compound & symmetry & system & functional & remark & result \\
\hline
TiNiSi & Pnma, orthorhombic & - & ML-PBEsol & - & shear modulus 113 GPa \\
BaCdSiS4 & Ama2, orthorhombic & Cd monovacancy & ML-r2SCAN+rVV10 with HSE06 band edges & further charges may be stable & (0/−) level relative to the valence band maximum 1.19 eV \\
La4RhPO2 & P2/m, monoclinic & - & ML-r²SCAN & - & plasma frequency ωp 2.47 eV \\
Na8Sn4SbN7 & P-3m1, trigonal & neutral N monovacancy, N-rich & ML-r²SCAN & - & formation energy 1.30 eV \\
VGdTeO6 & P42nm & - & ML-HSE06 & - & ε∞ 4.89 \\
Y2Se3 & P-3m1, trigonal & Y interstitial, in the growth that favours it most & ML-r2SCAN with HSE06 band edges & further charges may be stable & formation energy with the Fermi level at midgap -0.88 eV \\
amorphous SiO2/HfO2 gate stack with 75% Dy–25% Ti oxide dipole layer & - & - & ML-r²SCAN & a learned potential made the glass; this method failed a lab check; the HfO2 is largely crystalline & threshold-voltage change (ΔVTH) -0.279 V \\
Rb2TeO4(013) surface & Pnma, orthorhombic & - & ML-r2SCAN+rVV10 & - & surface energy σ 0.39 J m-2 \\
Ca2Sb2O2S3(023) surface & C2/m, monoclinic & from the bulk band edges & ML-HSE06 & - & ionization potential 4.40 eV \\
monoclinic ZrSe3 (001) on W (110) (Im-3m) & - & - & ML-r2SCAN+rVV10 & this method failed a lab check & work of separation 2.19 J m-2 \\
MgZrO3 & P6_3/m, hexagonal & - & ML-r²SCAN & - & ε∞ 3.30 \\
Ga(010) on Hf-ended SrHfO3(101) (orthorhombic perovskite structure) & - & - & ML-r2SCAN+rVV10 & this method failed a lab check & work of separation 1.09 J m-2 \\